README: all listed values are machine-learned estimates of what the stated method would give and should not be cited as calculations or measurements. Some random noise has been added.

In the case of the Sn(100)/Ta-ended ε-Fe2N-type Ta2N(0001) junction incorporating S at 1.08 monolayer coverage (remark: not checked against measurements), the relaxed separation work (lower of the values for leaving the impurity on the film or on the substrate) from estimated r2SCAN is 0.3 J/m².
Note on the 1NN complex of a vacant lattice site with the Au-on-Ge substitution in Ge (Fd-3m): binding energy (energy released when two neutral defects form a neutral pair) with estimated HSE06 is about 1.5 eV.
Estimated r2SCAN work of adhesion (energy per area to part the interface into relaxed surfaces, leaving the impurity where the energy is lower) for Al2O3(0001) (corundum structure) coated with Ir(001), with an amount of H equivalent to 0.80 ML at the boundary (remark: not checked against measurements): about 0.4 J/m2.
Density functional theory with estimated r2SCAN puts the segregation energy (dopant energy at the best interface site minus that inside the semiconductor) for an extra C atom between lattice sites at the interface of VP4 on SiGe(001) (remark: an idealized interface) at about -2.5 eV.
This section concerns Pd2Si(11-21) (Fe2P structure) coated with Sn(100), with 1.2e15 atoms/cm² of Cl at the boundary (remark: this method has passed no lab check, and failed one on pairs that react), whose relaxed separation energy per unit area in estimated r2SCAN+rVV10 is about 1.0 J/m².
Note that the estimated r2SCAN work of separation (relaxed separated slabs minus the joined interface, per unit area, with the impurity on its preferred side) for the Cr(110)/C-ended WC(0001) (tungsten carbide structure) stack with Mn at 9.6 atoms per nm² between the layers (remark: not checked against measurements) is 4.3 J/m2.
For the segregation energy (final minus initial energy as the dopant leaves the semiconductor interior for the best interface site) of a single C atom replacing Si at the YH2 (relaxed from COD 9009050)/Si(001) interface (remark: an idealized interface), estimated r2SCAN yields about 0.07 eV.
